| formula | functional | interface energy [J/m²] |
|---|---|---|
| interface between ScIn3 and 6H-SiC(000-1) | ML-r²SCAN | 1.31 |
| Ti3SiC2 on Si(001) | ML-r²SCAN | 0.81 |
| interface between CoSi2 and H-terminated diamond(100) | ML-r²SCAN | 2.11 |
| interface between HfRu and CdS(0001) | ML-r²SCAN | 0.28 |